ML estimates (not simulated directly)

Formula  Symmetry  Case  Theory  Remark  Result
SnAl₂Se₄  #66  -  ML-r2SCAN+rVV10  -  bulk modulus K 38.3 GPa
InCdAsS  #160  -  ML-r²SCAN  -  optical permittivity ε_opt 8.6
Ir₂S₃  #12  antisite sulfur on the iridium sublattice, under the most favorable growth conditions for the defect  ML-r2SCAN+rVV10 with HSE06 band edges  further charges may be stable  defect formation energy at mid-gap 2.49 eV
C  #194  dilute S impurity  ML-r2SCAN+rVV10  -  solution enthalpy referenced to the pure solute element 4.54 eV